* Ga3N3Sc2Ti4 [C2/c, no. 15]: ML-r2SCAN predicted electronic band gap 0.00 eV
* Os (0001)/WSi2 (001) (molybdenum disilicide structure): ML-r2SCAN+rVV10 (remark: this method failed a lab check) ideal work of separation (W_sep) 4.83 J m-2
* K2Zn(H2P2O7)2·2H2O [P-1, no. 2], Ba at the K position, optimal growth conditions for forming the defect: ML-r2SCAN with HSE06 band edges (remark: further charges may be stable) defect formation energy at mid-gap 1.07 eV
* non-crystalline Si0.63Cu0.24Sc0.13: ML-r2SCAN (remark: a learned potential made the glass) formation energy per atom (E_form) 0.01 eV per atom
* Li2Ni3Pt [P4332], (211) surface: ML-r2SCAN surface energy per unit area 1.63 J m-2
* ML HfS2/As (01-12) interface: ML-r2SCAN+rVV10 with HSE06 band edges (remark: this method failed a lab check) ΦBn 0.25 eV
* non-crystalline Si0.8Al0.2Ox: ML-r2SCAN (remark: a learned potential made the glass) formation energy per atom (ΔEf) -2.93 eV per atom
* In4As3 [Pm-3m]: ML-r2SCAN modulus of rigidity (G) 23.4 GPa